crystal, space group, theory, birefringence
V2Mn2SrO8, "I41/acd, No. 142", ML-r²SCAN+U and HSE06, 0.014
Ba3Sm2O6, C2/m, ML-HSE06 hybrid DFT, 0.032
Na5Re6H15C9O15, "P-1, No. 2", ML-HSE06 hybrid DFT, 0.102
AlZnSrF7, "Pnma, No. 62", ML-r²SCAN+U and HSE06, 0.011
akermanite MgCa2Si2O7, -, ML-HSE06 hybrid DFT, 0.015
MgLi2Ge2Te4, "Pmn21, No. 31", "ML-r²SCAN, of the electrons alone, at long wavelengths", 0.686
MgCdSe2, P-4m2, "ML-HSEsol, of the electrons alone, at long wavelengths", 0.011
Cu6VNbSe8, F-43m, ML-HSE06 hybrid DFT, 0.000
CaB4O7, "Pmn21, No. 31", ML-HSE06 hybrid DFT, 0.008
Ag3In2AsSe3, "I-4m2, No. 119", ML-HSE06 hybrid DFT, 0.042
TlAgHPO3, "I-43m, No. 217", ML-r²SCAN and r²SCAN+rVV10, 0.016
Hf4SrO8, "I212121, No. 24", ML-HSE06 hybrid DFT, 0.175
Zn6Ba3Si4TeS20, "C2/m, No. 12", ML-HSE06 hybrid DFT, 0.129
V2Be4O9, "P21, No. 4", ML-HSE06 hybrid DFT, 0.048
RbAlO2, Fd-3m, ML-HSE06 hybrid DFT, 0.000
CuPbSF, "C2/c, No. 15", ML-HSE06 hybrid DFT, 0.339